Approximate values from a learned model for possibly hypothetical materials.

Calculations on ULiNaBr6 (P-31c) with ML-r2SCAN+rVV10 yield a VB1–VB2 splitting in the spin channel of the VBM of 0.000 eV.
With ML-r2SCAN+U+rVV10, we obtain for CrMn12Ca3O16F16 (P-1) a VB1–VB2 splitting in the spin channel of the VBM of 0.063 eV.